LiMg₃MnH₃C₃O₁₂ (space group P1̄, no. 2) was studied in ML-r2SCAN+U and HSE06, where its total (electronic + ionic) dielectric constant equals 7.0. HfGeMoO₆ (space group P4₂nm, no. 102) was studied in ML-r2SCAN and HSE06, where its total (electronic + ionic) dielectric constant equals 23.8.